Machine-learning estimates (not calculations):

Calculations on a CoB(001) (Pnma)/Ba$_{2}$SnO$_{4}$(001) (I4/mmm) junction, lattice match 2 with ML-r²SCAN+rVV10 (remark: this method failed a lab check) yield a work per unit area to separate the interface into two free surfaces of 1.3 J/m².